Predictions of a model fitted to DFT for real and hypothetical materials (not simulated directly):

We ran ML-r²SCAN on Ni7CuZn4 in P-1 and found that its interband ε2 (1.5 eV) is 24.1.
When AgRh3As2Se6 in P1 is calculated with ML-r2SCAN+rVV10, the interband ε2 (1.5 eV) is 14.4.